Properties predicted by machine learning.

## interface of β-Ga1.75In0.25O3 with β-Ga0.5Al1.5O3, (−201) orientation, at the in-plane lattice constant of β-Al0.5Ga1.5O3
an ML model of a dielectric-dependent hybrid + spin-orbit coupling results
remark: this method failed a lab check
CBO (second layer − the first layer): 1.32 eV

## C11H11CdN3O8 in P-1
ML-r2SCAN+rVV10 results
average electron effective mass: 8.5 m_0

## 1L phosphorene contacted by Ir(110)
ML-r2SCAN+rVV10 with HSE06 band edges results
remark: this method failed a lab check
E_c − E_F at the interface: 0.52 eV

## melt-quenched amorphous Ti-doped HfO2 (3 cation % Ti)
ML-r2SCAN+rVV10 results
remark: a learned potential made the glass
tensile modulus: 151 GPa

## RhGa2N3 in P-4m2, (116) surface
ML-r2SCAN results
vacuum work function: 4.94 eV

## Ti3Cu23Sn6Au5 in P2/m
ML-r2SCAN results
shear modulus G: 42.9 GPa

## K8Mg3Mn14O32 in R-3c
ML-r2SCAN+U results
heat of formation: -2.12 eV atom⁻¹

## NaCu5Zr2O12 in Pn-3, neutral oxygen vacancy (VO), O-rich chemical potentials
ML-r2SCAN results
E_f: 0.93 eV

## SrCuInP2 in C2/m, oxygen replacing phosphorus (OP)
an ML model of the study of a defect (r2SCAN+rVV10, against HSE06's band edges) results
remark: further charges may be stable
energy of formation of the defect with the Fermi energy at the gap centre, in the growth limit that favours it: 2.13 eV

## interface of GaSb0.125As0.875 with GaP0.6875As0.3125, (110) orientation, at the in-plane lattice constant of Ge
ML-HSE06 + spin-orbit coupling results
remark: this method failed a lab check
VBO (first layer − the second layer): 0.44 eV

## Ca3SiS in Pm-3m
ML-r2SCAN+rVV10 results
shear modulus G: 37.4 GPa

## Ti2MnS2 in P4/mbm
ML-r2SCAN results
bulk resistivity at room temperature: 76 μΩ-cm

## cubic Ir(110) contact to hexagonal CdS(0001)A
ML-r2SCAN+rVV10 with HSE06 band edges results
remark: this method failed a lab check
E_c − E_F at the interface: 0.52 eV

## SrMgZnF6 in P-31c
ML-HSE06 results
high-frequency dielectric constant ε_∞: 1.98

## ε-lutetium sesquisulfide, (11-20)-oriented surface
ML-r2SCAN+rVV10 results
surface energy γ: 0.97 J/m2

## La2Pd7CP3 in I-4m2
ML-r2SCAN results
heat of formation: -0.81 eV atom⁻¹

## SbO(VO4) in P2_12_12_1
ML-r2SCAN results
average LTC at room temperature excluding isotope scattering, from r2SCAN Boltzmann transport calculations: 4.0 W m⁻¹ K⁻¹

## crystalline Pt3W/a-HfO2
ML-r2SCAN results
remark: a learned potential made the glass
W_sep (unrelaxed): 2.41 J/m2

## Pt31AsS32 in Immm, (112) surface
ML-r2SCAN results
surface energy γ: 1.10 J/m2

## Sr4Ca9Cu7Si3 in P1
ML-r2SCAN results
plasma frequency ω_p: 1.74 eV

## interface of β-Al0.5In0.25Ga1.25O3 with β-Al1.25In0.25Ga0.5O3, (010) orientation, at the in-plane lattice constant of β-Al0.75Ga1.25O3
an ML model of a dielectric-dependent hybrid + spin-orbit coupling results
remark: this method failed a lab check
VBO (first layer − the second layer): 0.27 eV

## Cr2Pd8Ge in Immm
ML-r2SCAN results
K_0: 161 GPa

## Hg8Zn in I4/mmm, (332)-oriented surface
ML-r2SCAN+rVV10 results
surface energy γ: 0.48 J/m2

## Rb3AsTeSeS2 in P2_1/c
ML-HSE06 results
heat of formation: -0.90 eV atom⁻¹

## Li2CdSnTe4 in I-42m, indium replacing cadmium (InCd)
ML-DD-RSH-CAM results
remark: further charges may be stable
E(0/1+) - E_VBM: 1.83 eV

## FrPbCu4Br7 in F-43m
ML-r2SCAN+rVV10 results
heat of formation: -0.69 eV atom⁻¹

## MoRh3/β-Ga2O3(100) Schottky contact
ML-r2SCAN results
areal energy density of the interface: 2.42 J/m2

## platinum, dilute Mn impurity
ML-r2SCAN results
enthalpy of dissolution of the solute from its elemental form: -2.15 eV

## BaLa2F8 in P4/mmm
ML-HSE06 results
remark: without LO-TO splitting
maximum zone-center phonon frequency (no LO-TO splitting): 418 cm-1

## TlNpI6 in C2/m, (001)-oriented surface, from the bulk band edges
ML-HSE06 results
ionization energy: 6.49 eV

## K4Rb4TeN2 in I4_1md, nitrogen self-interstitial (N(i))
ML-r2SCAN with HSE06 band edges results
remark: further charges may be stable
E(0/1+) - E_VBM: 0.94 eV

## melt-quenched amorphous S-Sb-In (33 at.% Sb and 9 at.% In, balance S)
ML-r2SCAN+rVV10 results
remark: a learned potential made the glass
tensile modulus: 24.6 GPa